Learned estimates of DFT results for known or invented materials (not simulated directly)

1. monolayer GaSe on Cu3Au(111): ML-r2SCAN+rVV10 with HSE06 band edges (remark: this method failed a lab check) Schottky barrier to the conduction band 0.8 eV